README: all listed values are machine-learned estimates of what the stated method would give and should not be cited as calculations or measurements. Some random noise has been added.

For the solute segregation energy (energy with the dopant at its preferred interface site less that with it in the semiconductor) of an interstitial Ti atom at the plane of contact between amorphous Hf2La2O7 and Si(001) (remark: an idealized interface; a learned potential made the glass), estimated r2SCAN yields -1.7 eV.
[estimated r2SCAN] The segregation energy (dopant energy at the best interface site minus that inside the semiconductor) for an interface between ZrSi2 and SiGe(001) containing S on the Si sublattice (remark: an idealized interface) is about -2.8 eV.
Note on the Li interstitial at the plane of contact between amorphous Zr0.7La0.3O1.85 and Si(001) (remark: an idealized interface; a learned potential made the glass): minimum segregation energy (interface minus semiconductor interior, at the most favourable site) with estimated r2SCAN is about -1.9 eV.
For a substitutional S atom at the interface that SiGe(110) forms with Tm (remark: an idealized interface), the dopant segregation energy expected from estimated r2SCAN is -3.90 eV.
Estimated r2SCAN | a substitutional Ga atom at the boundary between Si(111) and a film of YSb (remark: an idealized interface) | segregation energy per dopant atom | about -1.1 eV
